# ML estimates for possibly hypothetical materials

ML-r2SCAN+rVV10 run on orthorhombic NiCuTe₂ (Ibam, no. 72) finished: shear modulus = 17.8 GPa